Output of a DFT surrogate for known or invented materials (not first-principles results).

a-Sb₆₇Bi₁₅H₁₂O₆ (mass density 2.135 g cm⁻³) / ML-r2SCAN+rVV10 (remark: a learned potential made the glass) / formation energy E_f: 0.07 eV atom⁻¹
SrLa₃O₄S₃ (#38) / ML-r2SCAN / predicted electronic band gap: 1.90 eV
a-Lu₀.₇Si₀.₃O₁.₆₅–SiGe interface / ML-r2SCAN with hybrid band edges (remark: a learned potential made the glass; this method failed a lab check) / barrier height for electrons going from SiGe to Lu₀.₇Si₀.₃O₁.₆₅: 2.51 eV
InTe2Pt6C3 (R-3) / ML-r2SCAN+rVV10 / bulk modulus B0: 115 GPa
K₂CaCeSe₄ (#10) / ML-r2SCAN+rVV10 / hole effective mass: 1.53 m_0
LuTaO₄ (#13), substitutional Hf impurity at the Lu site (Hf_Lu) / an ML model of the study of a defect (r2SCAN, against HSE06's band edges) (remark: further charges may be stable) / E_form (mid-gap Fermi level, growth conditions favoring the defect): -1.33 eV
Rb₂HfH₆ (#40), (100)-oriented surface / ML-r2SCAN / surface formation energy: 0.22 J m⁻²
InGaP₂(001) with a lead overlayer / ML-r2SCAN / interfacial energy γ: 0.54 J m⁻²
La₂CoRhGe₄ (#38) / ML-r2SCAN / ωp: 2.94 eV
AlTa deposited on a-HfO₂ / ML-r2SCAN (remark: a learned potential made the glass; this method failed a lab check) / effective work function (EWF): 3.58 eV
P42/mnm GeO2(110) on Cmce BaSiN2(010) / ML-r2SCAN+rVV10 with HSE06 band edges / barrier height for holes going from GeO₂ to BaSiN₂: -3.29 eV
a-SiO₂/(Li,V)Ox/a-HfO₂ (Li:V = 50:50 in the interlayer) / ML-r2SCAN (remark: a learned potential made the glass; this method failed a lab check; the HfO2 is largely crystalline) / threshold voltage shift: -0.723 V
Li₂TaO₃ (#49) / ML-r2SCAN / predicted electronic band gap: 0.46 eV
ScMg₂Pt (#63) / ML-r2SCAN / ωp: 3.99 eV
Li₈HfMo₃W₃N₁₂ (#12) / ML-HSE06 / predicted electronic band gap: 0.94 eV
amorphous Hf57Ge34Si9 oxynitride with 62% N / ML-r2SCAN+rVV10 (remark: a learned potential made the glass) / formation energy E_f: -1.85 eV atom⁻¹
Zr₂Se₅ (#59) / ML-r2SCAN / high-frequency dielectric constant ε∞ (r2SCAN): 10.7
GaAl₂As₃ (#9) / ML-r2SCANh (remark: without LO-TO splitting) / top zone-centre optical mode: 373 cm⁻¹
gallium antimonide–cadmium selenide heterointerface on InP(001) / ML-HSE06 + SOC (remark: this method failed a lab check) / barrier height for electrons going from GaSb to CdSe: -0.91 eV
lithium(110)/ilmenite-structured zinc metatitanate (0001) interface / ML-r2SCAN+rVV10 (remark: this method failed a lab check) / W_sep: 2.16 J m⁻²
BGaAlAs₃ (#44), (010)-oriented surface / ML-r2SCAN+rVV10 / ionisation energy: 5.22 eV
NbCaGaAl (#47) / ML-r2SCAN / formation energy from the elements: -0.29 eV atom⁻¹
amorphous 59GeO₂-41WO₃ (mol%) / ML-r2SCAN+rVV10 (remark: a learned potential made the glass) / elastic modulus: 38.6 GPa
CaMgHf₂N₄ (#26) / ML-r2SCAN / electronic dielectric constant: 7.35